Formula & Method & Remark & Static dielectric constant \\
\hline
amorphous CaO-SiO$_{2}$-B$_{2}$O$_{3}$-Al$_{2}$O$_{3}$ (39 mol% SiO$_{2}$, 14.6 mol% B$_{2}$O$_{3}$ and 7.3 mol% Al$_{2}$O$_{3}$, balance CaO) & ML-DFT (r2SCAN) & a learned potential made the glass & 7.24 \\
amorphous Si57Co37Ca6 oxynitride with 58% N & ML-DFT (r2SCAN) & a learned potential made the glass & 10.2 \\
amorphous Ta$_{2}$O$_{5}$-doped TiO$_{2}$ (22.7 mol% Ta$_{2}$O$_{5}$) & ML-DFT (r2SCAN) & a learned potential made the glass & 25.6 \\
amorphous Lu$_{51}$Ge$_{22}$Sb$_{15}$Se$_{12}$ & ML-DFT (r2SCAN) & a learned potential made the glass & 17.9 \\
amorphous TeO$_{2}$-B$_{2}$O$_{3}$ (26.6 mol% B$_{2}$O$_{3}$, balance TeO$_{2}$) & ML-DFT (r2SCAN) & a learned potential made the glass & 14.5 \\
amorphous Nb$_{2}$O$_{5}$/La$_{2}$O$_{3}$-doped ZrO$_{2}$ (16 mol% Nb$_{2}$O$_{5}$ and 7.4 mol% La$_{2}$O$_{3}$) & ML-DFT (r2SCAN) & a learned potential made the glass & 24.1 \\
amorphous HfO$_{2}$-Al$_{2}$O$_{3}$-Ta$_{2}$O$_{5}$ (28.3 mol% Al$_{2}$O$_{3}$ and 9.7 mol% Ta$_{2}$O$_{5}$, balance HfO$_{2}$) & ML-DFT (r2SCAN) & a learned potential made the glass & 15.0 \\
amorphous Al67Hf33 oxynitride with 52% N & ML-DFT (r2SCAN) & a learned potential made the glass & 14.3 \\
amorphous Nb63Ga30La7 oxide & ML-DFT (r2SCAN) & a learned potential made the glass & 18.0 \\
amorphous Sn$_{76}$As$_{24}$ & ML-DFT (r2SCAN) & a learned potential made the glass & 27.3 \\
amorphous Ni$_{42}$Hf$_{31}$As$_{19}$Sn$_{8}$ & ML-DFT (r2SCAN) & a learned potential made the glass & 18.5 \\
amorphous Mg59Sn41 oxynitride with 15% N & ML-DFT (r2SCAN) & a learned potential made the glass & 13.8 \\
amorphous S$_{90}$Si$_{5}$In$_{5}$ & ML-DFT (r2SCAN) & a learned potential made the glass & 5.69 \\
amorphous SnO$_{2}$-ZnO-In$_{2}$O$_{3}$-WO$_{3}$ (30.7 mol% ZnO, 22.7 mol% WO$_{3}$ and 13.6 mol% In$_{2}$O$_{3}$, balance SnO$_{2}$) & ML-DFT (r2SCAN) & a learned potential made the glass & 15.2 \\
amorphous Zn$_{0.81}$In$_{0.1}$Ga$_{0.09}$O$_{1.095}$ & ML-DFT (r2SCAN) & a learned potential made the glass & 12.6 \\
amorphous ZnO-Ga$_{2}$O$_{3}$-La$_{2}$O$_{3}$-SiO$_{2}$ (19.3 mol% Ga$_{2}$O$_{3}$, 14 mol% La$_{2}$O$_{3}$ and 10.7 mol% SiO$_{2}$, balance ZnO) & ML-DFT (r2SCAN) & a learned potential made the glass & 14.5 \\